Y2Mn2InGaO10 (Pnma, orthorhombic) was studied in ML-r²SCAN+U and HSE06, where its static dielectric constant equals 18.